Provenance: each value below was estimated by a machine-learned model emulating the named method, and none was calculated or measured. Some random noise has been added.

The ML-predicted r2SCAN relaxed separation work (lower of the values for leaving the impurity on the film or on the substrate) for the Cd(0001)/rock salt-type HfC(001) interface with C at an areal density of 6.5 nm^-2 (remark: not checked against measurements) is 1.06 J/m².
ML-predicted HSE06 | substitutional Se directly beside a single S atom replacing Si in Si (Fd-3m) | binding energy (cost of moving the two defects far apart, all species neutral) | 2.0 eV
In the ML-predicted HSE06 description of Au at an interstitial site next to one Be atom in place of a host Ge atom in Ge (remark: all defects neutral), the pairwise binding energy is 1.3 eV.
Within ML-predicted r2SCAN+rVV10, the relaxed adhesion energy (work per area to split the interface, minimized over which surface keeps the impurity) for Os(0001) bonded to PdCoO2(01-12) (delafossite structure) with Cl at an areal density of 7.3 nm^-2 in between (remark: this method has passed no lab check, and failed one on pairs that react) comes to about 0.6 J/m2.
The ML-predicted HSE06 value of the interstitial binding energy (relative to the existing neutral cluster and a distant neutral interstitial, positive if bound) for the defect in Si made by adding an extra Au atom between lattice sites to a vacancy decorated with three Ga on adjacent substitutional sites is 3.9 eV.
With exchange and correlation described by ML-predicted r2SCAN, the dopant segregation energy (best interface site relative to the semiconductor interior, negative if the interface is preferred) for the S_Ge substitutional defect at the junction of Tl and Ge(110) (remark: an idealized interface) is -2.30 eV.
When Al(001) deposited over N at 1/3 monolayer coverage on polar orthorhombic hafnia-type ZrO2(100) (remark: this method failed a lab check: a work of adhesion's change between two substrates) is treated with ML-predicted r2SCAN+rVV10, the relaxed separation work (lower of the values for leaving the impurity on the film or on the substrate) is 1.65 J/m2.
Modelling the 1NN complex of the Pd_Ti substitutional defect with one Pt atom in an interstitial position in anatase TiO2 with ML-predicted HSE06, one finds that the pairing energy (isolated neutral defects minus neutral pair, positive if bound) is 3.7 eV.
Based on ML-predicted HSE06, the interstitial binding energy (relative to the existing neutral cluster and a distant neutral interstitial, positive if bound) for the complex formed when the Cr_i defect joins a vacancy decorated with four N on adjacent substitutional sites in germanium is estimated at 1.7 eV.
The ML-predicted HSE06 prediction for the defect-defect binding energy of a complex of Zr occupying one Si site and substitutional Ca on the Si site at nearest-neighbour separation in silicon (remark: all defects neutral) is 2.85 eV.
Property: work of separation after relaxation; system: Al3Sc(111) on TaN(001) (rock salt structure) with H impurities at 3.5e14 cm⁻² where the two meet (remark: this method has passed no lab check, and failed one on pairs that react); ML-predicted r2SCAN+rVV10 value: 1.87 J/m².
For an interface holding B impurities at 9.1e14 cm⁻² between Mo(110) and rock salt-type NaCl(110) (remark: not checked against measurements), ML-predicted r2SCAN gives the work of separation as 0.46 J/m2.
For the 1NN complex of Zn on a host lattice site with interstitial Au in Ge (Fd-3m), we find the ML-predicted HSE06 neutral-state binding energy to be about 1.4 eV.
The pair binding energy (energy of the isolated neutral defects minus that of the neutral pair) that ML-predicted HSE06 assigns to orthorhombic Si2N2O in which the V_N defect has captured an interstitial Nb atom is 3.66 eV.
For reference, the ML-predicted HSE06 cumulative binding energy for the vacancy-centred Ga2SeV cluster in Si (Fd-3m) (remark: all defects neutral) is 5.5 eV.
Entry for a layer of Cu(001) on a substrate of YOF(0001) (rhombohedral oxyfluoride structure) with Cr at a dose of 1.1e15 cm^-2 sandwiched between them (remark: this method failed a lab check: a work of adhesion's change between two substrates): ML-predicted r2SCAN+rVV10 work of separation (relaxed separated slabs minus the joined interface, per unit area, with the impurity on its preferred side) = about 0.8 J/m².
